Machine-learning estimates, not calculations

We ran estimated HSE06 on a nearest-neighbor K_i–Vac_O pair in low quartz (silica) and found that its association energy for (Vac_O-K_i)^× from Vac_O^× + K_i^× (positive = bound) is 1.57 eV.

We ran estimated HSE06 on Sc on Zr's site next to interstitial H in HfZrO4 (space group Pc) (an ordered alloy) and found that its association energy for Fermi level at the host's own trapped hole's level (positive = bound) is 0.05 eV.

When a nearest-neighbor Mn_i–Na_Ga pair in beta-gallium oxide is calculated with ML-HSE06, the association energy for (Na_Ga-Mn_i)^× from Na_Ga′′ + Mn_i^•• (positive = bound) is 2.21 eV.

When a nearest-neighbor Be_i–Sr_Hf pair in baddeleyite-type hafnium oxide is calculated with estimated HSE06, the association energy for EF at the CBM (positive = bound) is 0.01 eV.